RhO2 on Ge(110) was studied in ML-r2SCAN with HSE06 band edges (remark: this method failed a lab check), where its n-type Schottky barrier height equals 0.51 eV.
a FeB4/CdSe(000-1) stack was studied in ML-r2SCAN with HSE06 band edges (remark: this method failed a lab check), where its n-type Schottky barrier height equals -0.02 eV.
Within ML-r2SCAN with HSE06 band edges, a Cr3Si/c-BN(110) stack (remark: this method failed a lab check) is found to have an n-type Schottky barrier height of 3.10 eV.
Within ML-r2SCAN with HSE06 band edges, a TiNi2Ga/AlN(0001) stack (remark: this method failed a lab check) is found to have an n-type Schottky barrier height of 2.50 eV.